Properties predicted by machine learning for possibly hypothetical materials (not first-principles results):

Calculations on the (011) surface of Ni3FeSe8 [Pmma] with an ML model of the study of adsorption in HSE06+D4 (starting from r²SCAN's structures) yield an E_ads(O) from HSE06+D4 of 1.88 eV.

With ML-r²SCAN with HSE06 band edges, we obtain for the W(Nb) defect in ordered Cu3Ta0.5Nb0.5Se4 [F-43m] (remark: further charges may be stable) a charge-state transition level (0/1-) referenced to the VBM of 2.22 eV.

With ML-r²SCAN on a learned potential's paths, we obtain for oxygen vacancy hopping in Li8ZrO6 [R-3] (ion charge: -2, path: the easiest) a migration energy ΔEm of 1.20 eV.

With ML-r²SCAN+U, we obtain for Ni4TiRuO8 [Cmmm] an average electron effective mass of 3.9 m₀.

Calculations on Si(001) with an YAg overlayer, with interfacial Li with ML-r²SCAN with HSE06 band edges (remark: this method failed a lab check) yield an n-type Schottky barrier of 0.13 eV.

Calculations on cubic PbTe(100) on a hexagonal YSF(10-10) substrate, fit 2 with ML-r²SCAN+rVV10 with HSE06 band edges yield a valence band lineup (film measured from the substrate) of 2.18 eV.

Calculations on CaFe4C3 [P4/mmm] with ML-r2SCAN yield a plasma energy ħω_p of 2.23 eV.

With ML-r2SCAN, we obtain for Cs8OF6 [R-3] a static k value of 9.3.

Calculations on 4H SiC(11-20)/hexagonal AlN(10-10) with ML-r²SCAN+rVV10 (remark: this method failed a lab check) yield an ideal work of separation of 3.25 J/m².

Calculations on Ag16Zn8ZrSi7O32 [P1] with ML-r²SCAN+U yield a shear modulus of elasticity of 19.3 GPa.

Calculations on Co–Mo–B amorphous alloy (59 at.% Co, 4 at.% Mo and 37 at.% B) with ML-r2SCAN (remark: a learned potential made the glass) yield an energy of formation ΔEf of -0.03 eV per atom.

With ML-r²SCAN+U, we obtain for the (311) surface of Mg2MnO4 [Fd-3m] (from the bulk band edges) an ionisation energy of 6.87 eV.